{"formula": "La9Zn9Si2Ge12", "sg": "P4/nmm", "xc": "ML-r²SCAN", "phonon-limited resistivity at 300 K [μΩ cm]": 62}